Surrogate-model predictions

* orthorhombic Cu2SnTe3(101)/hexagonal ZnS(0001)A junction: ML-r2SCAN+rVV10 (remark: this method failed a lab check: work of separation) work of separation 0.6 J/m²